Surrogate-model predictions

surrogate r2SCAN+rVV10 gives the rhombohedral CuAlO2(11-20)/cubic SrS(100) interface a work of separation of 0.9 J/m².
surrogate r2SCAN+rVV10 predicts that the cubic NdPt2(110)/cubic SrHg(110) interface has a work of separation of 2.3 J/m².
surrogate r2SCAN+rVV10 gives Cd(0001) on SrMoO4(001) (scheelite structure) (remark: this method failed a lab check: a work of adhesion's change between two substrates) a work of separation of 0.4 J/m².
surrogate r2SCAN+rVV10 predicts that the tetragonal IrO2(110)/cubic RbCl(100) interface (remark: this method failed a lab check: work of separation) has a work of separation of 0.8 J/m².
surrogate r2SCAN+rVV10 predicts that P6/mmm MgB2(10-10) on Fm-3m Al(111) has a work of separation of 3.1 J/m².
surrogate r2SCAN+rVV10 gives Fm-3m Co2MnAl(100) on I4/mcm Zr2Si(001) a work of separation of 4.3 J/m².
surrogate r2SCAN+rVV10 gives the hexagonal BaAgP(10-12)/tetragonal MgF2(100) interface a work of separation of 0.6 J/m².
surrogate r2SCAN+rVV10 gives the monoclinic Sr2Ru3O10(100)/hexagonal Nb2GaC(0001) interface a work of separation of 5.2 J/m².
surrogate r2SCAN+rVV10 predicts that the hexagonal TiB2(0001)/hexagonal Hf5Si3(0001) interface has a work of separation of 4.8 J/m².
surrogate r2SCAN+rVV10 gives Ti(0001) on top of YVO4(100) (remark: this method failed a lab check: a work of adhesion's change between two substrates) a work of separation of 2.9 J/m².
surrogate r2SCAN+rVV10 gives Re(0001) on top of YF3(111) (remark: this method failed a lab check: a work of adhesion's change between two substrates) a work of separation of 0.7 J/m².
surrogate r2SCAN+rVV10 predicts that the tetragonal Mo2B(101)/cubic TaC(100) interface has a work of separation of 3.4 J/m².
surrogate r2SCAN+rVV10 predicts that the orthorhombic LaRh(001)/orthorhombic P2O5(100) interface (remark: this method failed a lab check: work of separation) has a work of separation of 0.7 J/m².
surrogate r2SCAN+rVV10 gives the cubic ZrW2(100)/cubic Na(110) interface a work of separation of 1.5 J/m².
surrogate r2SCAN+rVV10 predicts that the cubic MgPd(110)/cubic ErSb(100) interface has a work of separation of 1.6 J/m².
surrogate r2SCAN+rVV10 gives the cubic Ir(100)/tetragonal TaNi2(001) interface a work of separation of 5.6 J/m².